Machine-learning estimates, not calculations

- orthorhombic Sr₂In₂O₅(100) on tetragonal Ba₃In₂O₆(001): surrogate r2SCAN+rVV10 separation work 1.29 J/m^2
- Y(0001) on Ni2B(101) (CuAl2 structure): surrogate r2SCAN+rVV10 (remark: this method has passed no lab check, and failed one on pairs that react) ideal work of separation (W_sep) 4.21 J/m^2
- monoclinic NbSe₃(101̄) on monoclinic Ir₄Si₅(001): surrogate r2SCAN+rVV10 separation work 0.91 J/m^2
- scheelite-type CaZnF₄(001) on cubic Cu₃VS₄(100): surrogate r2SCAN+rVV10 separation work 0.66 J/m^2
- cubic PbSe(110) on orthorhombic LaYO₃(100): surrogate r2SCAN+rVV10 separation work 1.03 J/m^2
- Pm-3m FeNi3(111) on Fd-3m Pd13Te3(111): surrogate r2SCAN+rVV10 separation work 3.17 J/m^2
- 6H SiC(0001)A on P42/nmc HfO2(101): surrogate r2SCAN+rVV10 separation work 2.34 J/m^2
- hexagonal Co(0001) on hexagonal Y₅Ge₃(0001): surrogate r2SCAN+rVV10 separation work 2.86 J/m^2
- I4/mmm NbPd3(101) on P63mc PbI2(0001): surrogate r2SCAN+rVV10 (remark: this method failed a lab check: work of separation) separation work 1.12 J/m^2
- hexagonal NbSe₂(0001) on hexagonal Y₅Ge₃(101̄0): surrogate r2SCAN+rVV10 separation work 2.44 J/m^2
- α-Al(100) on cubic Ge(111): surrogate r2SCAN+rVV10 (remark: this method failed a lab check: work of separation) separation work 1.91 J/m^2
- orthorhombic CoB(210) on tetragonal TiAl(110): surrogate r2SCAN+rVV10 separation work 4.3 J/m^2
- I4/mcm W2B(101) on Fm-3m KCl(100): surrogate r2SCAN+rVV10 (remark: this method failed a lab check: work of separation) separation work 0.54 J/m^2
- hexagonal Ho(0001) on C15 NdMg₂(111): surrogate r2SCAN+rVV10 separation work 2.41 J/m^2
- P213 PdGa(100) on Pm-3n V3Si(100): surrogate r2SCAN+rVV10 separation work 3.89 J/m^2
- Fm-3m Cu(100) on Cmc21 Zn2PN3(100): surrogate r2SCAN+rVV10 (remark: this method failed a lab check: work of separation) separation work 1.63 J/m^2
- post-perovskite CaPtO₃(010) on orthorhombic RuAs₂(010): surrogate r2SCAN+rVV10 separation work 1.14 J/m^2
- hexagonal Re(0001) on cubic SrPd₂(100): surrogate r2SCAN+rVV10 separation work 2.93 J/m^2
- orthorhombic RuB₂(110) on tetragonal TiH₂(101): surrogate r2SCAN+rVV10 separation work 3.15 J/m^2
- monoclinic TaON(100) on cubic LiI(111): surrogate r2SCAN+rVV10 separation work 0.54 J/m^2
- tetragonal FePt(001) on tetragonal Hf₂Ge(112): surrogate r2SCAN+rVV10 separation work 4.13 J/m^2
- cubic MgAl₂O₄(110) on tetragonal ZnSnP₂(110): surrogate r2SCAN+rVV10 separation work 1.03 J/m^2
- orthorhombic Ta₅B₆(010) on orthorhombic Ti₉Se₂(010): surrogate r2SCAN+rVV10 separation work 3.64 J/m^2
- cubic RuS₂(100) on orthorhombic CoAsS(100): surrogate r2SCAN+rVV10 separation work 2 J/m^2
- tetragonal TaTe₄(110) on cubic LaMg(110): surrogate r2SCAN+rVV10 separation work 2.02 J/m^2
- CuZn(110) on HfO2(001) (tetragonal zirconia structure): surrogate r2SCAN+rVV10 (remark: this method failed a lab check: a work of adhesion's change between two substrates) ideal work of separation (W_sep) 0.88 J/m^2
- cubic ScPd₃(111) on hexagonal Cd(0001): surrogate r2SCAN+rVV10 separation work 2.33 J/m^2
- tetragonal Sn(110) on orthorhombic SrSn(010): surrogate r2SCAN+rVV10 separation work 0.94 J/m^2
- α-Al(111) on cubic BAs(111)A: surrogate r2SCAN+rVV10 (remark: this method failed a lab check: work of separation) separation work 1.8 J/m^2
- tetragonal SmSF(001) on tetragonal ZrO₂(001): surrogate r2SCAN+rVV10 separation work 0.9 J/m^2
- hexagonal Be(101̄1) on hexagonal MoTe₂(0001): surrogate r2SCAN+rVV10 (remark: this method failed a lab check: work of separation) separation work 0.4 J/m^2
- tetragonal CuAu(101) on hexagonal SrAgP(101̄2): surrogate r2SCAN+rVV10 (remark: this method failed a lab check: work of separation) separation work 1.69 J/m^2